formula  space group  functional  modulus of rigidity (G) [GPa]
orthorhombic Ce2InS5  Pbam, #55  ML-r2SCAN meta-GGA  40